ML-HSE06 predicts that amorphous As42La39Sr11Ti8 oxide (remark: a learned potential made the glass) has a predicted gap with tail states of 4.90 eV.
ML-r2SCAN+rVV10 predicts that C14H15ClCo2 (space group Pmm2) has a mean electron mass of 5.3 m_e.
ML-HSE06 with spin–orbit coupling predicts that AlGaSb (Al fraction 0.125)/AlAsSb (Sb fraction 0.9375), coherently strained to (110)-oriented AlP0.1875Sb0.8125 (remark: this method failed a lab check) has a hole barrier from the first layer into the second of 0.43 eV.
ML-r2SCAN gives amorphous Sr82Na18 oxide (remark: a learned potential made the glass) a static dielectric constant of 13.1.
ML-r2SCAN+rVV10 with HSE06 band edges predicts that monolayer GeSe on PtTe (remark: this method failed a lab check) has an electron barrier of 1.42 eV.
ML-r2SCAN gives RuTa deposited on a-SiO2 (remark: a learned potential made the glass; this method failed a lab check) an effective work function of 4.14 eV.
ML-r2SCAN predicts that the (10-14) surface plane of Bi2(SO4)3 (bismuth sulfate) (space group R-3c) has an ionization energy of 7.54 eV.
an ML model of a dielectric-dependent hybrid with spin–orbit coupling predicts that LaScO3/LaAl0.5Sc0.5O3 on GdScO3(001) (remark: this method failed a lab check) has an electron barrier from the first layer into the second of 0.05 eV.
ML-r2SCAN+rVV10 with HSE06 band edges predicts that a V_S center in NaMg6InS8 (space group Fm-3m) (growth conditions giving the lowest defect formation energy) (remark: further charges may be stable) has a formation energy with Fermi level in mid gap of 1.24 eV.
ML-r2SCAN predicts that Si29.7Mg13.3O25.6N31.3 glass (remark: a learned potential made the glass) has a static dielectric constant of 8.5.
ML-r2SCAN with HSE06 band edges predicts that a S_N center in CaCN2 (calcium cyanamide) (space group R-3m) (remark: further charges may be stable) has a transition level above valence band (0/-1) of 2.86 eV.
ML-HSE06 predicts that silicon magnesium aluminum oxide glass (Si0.46Mg0.37Al0.17O1.545) (remark: a learned potential made the glass) has a predicted gap with tail states of 5.39 eV.